Estimated by a model fitted to DFT

ML-estimated HSE06 gives Cᵢ–Coᵢ in o-hafnium(IV) oxide [Pca2₁] an Eb for Cᵢ²⁻ + Coᵢ⁰ ⇌ (Cᵢ–Coᵢ)²⁻ (positive = bound) of 0.8 eV.
ML-HSE06 gives Al on Si's site next to Cl on Si's site in diamond cubic Si [Fd-3m] an Eb for neutral pair from neutral constituents (positive = bound) of 2.47 eV.
ML-predicted HSE06 gives Cd_{Ga}–Beᵢ in gallium(III) antimonide-I an Eb for Cd_{Ga}⁻ + Beᵢ²⁺ ⇌ (Cd_{Ga}–Beᵢ)⁺ (positive = bound) of 0.7 eV.
ML-estimated HSE06 gives Y_{Si}–V_{O} in alpha-quartz silicon(IV) oxide [P3₂21] an Eb for Fermi energy at the conduction band edge (positive = bound) of 0.84 eV.
ML-predicted HSE06 predicts that Ga_{Zn}–Re_{Zn} in wurtzite zinc monoxide has an Eb for Ga_{Zn}⁺ + Re_{Zn}²⁺ ⇌ (Ga_{Zn}–Re_{Zn})³⁺ (positive = bound) of -0.88 eV.
ML-predicted HSE06 predicts that As_{N}–Ge_{Al} in wurtzite aluminium nitride [P6₃mc] has an Eb for As_{N}⁰ + Ge_{Al}⁺ ⇌ (As_{N}–Ge_{Al})⁺ (positive = bound) of 0.43 eV.
surrogate HSE06 gives Cd_{Mg}–Ti_{Mg} in rocksalt magnesium monoxide an Eb for Cd_{Mg}⁰ + Ti_{Mg}⁺ ⇌ (Cd_{Mg}–Ti_{Mg})⁺ (positive = bound) of 0.12 eV.
ML-HSE06 predicts that interstitial C next to interstitial Li in 4H-SiC [P63mc] has an Eb for Cᵢ⁰ + Liᵢ⁺ ⇌ (Cᵢ–Liᵢ)⁺ (positive = bound) of 1.03 eV.
estimated HSE06 predicts that Al on Ga's site next to Sn on In's site in CuAu-I ordered InGaAs2 [P-4m2] (an ordered alloy) has an Eb for neutral pair from neutral constituents (positive = bound) of -0.02 eV.
surrogate HSE06 gives Se_{N}–Gaᵢ in wurtzite gallium mononitride [P6₃mc] an Eb for Se_{N}⁺ + Gaᵢ⁺ ⇌ (Se_{N}–Gaᵢ)²⁺ (positive = bound) of -0.32 eV.
estimated HSE06 predicts that Al on B's site next to Sr on B's site in h-BN [P63/mmc] has an Eb for Fermi energy at mid-gap (positive = bound) of 0.5 eV.
ML-predicted HSE06 gives Be_{Hf}–P_{O} in monoclinic ordered Hf₀.₅Zr₀.₅O₂ [Pc] (ordered alloy) an Eb for Be_{Hf}²⁻ + P_{O}⁻ ⇌ (Be_{Hf}–P_{O})³⁻ (positive = bound) of 0.38 eV.
ML-estimated HSE06 predicts that Ga_{Zn}–V_{Ga} in monoclinic indium gallium zinc oxide [P2/m] (ordered alloy) has an Eb for Ga_{Zn}⁺ + V_{Ga}³⁻ ⇌ (Ga_{Zn}–V_{Ga})²⁻ (positive = bound) of 1.24 eV.
ML-predicted HSE06 predicts that Ta_{La}–Liᵢ in A-type lanthanum sesquioxide has an Eb for Ta_{La}²⁻ + Liᵢ⁺ ⇌ (Ta_{La}–Liᵢ)⁻ (positive = bound) of 0.79 eV.
ML-estimated HSE06 predicts that interstitial Cu next to interstitial O in beta-Ga2O3 [C2/m] has an Eb for Cuᵢ²⁺ + Oᵢ⁺ ⇌ (Cuᵢ–Oᵢ)³⁺ (positive = bound) of -0.54 eV.
ML-HSE06 predicts that Zn on Zr's site next to a vacancy of O in monoclinic ZrO2 [P21/c] has an Eb for Fermi energy at the conduction band edge (positive = bound) of 0.65 eV.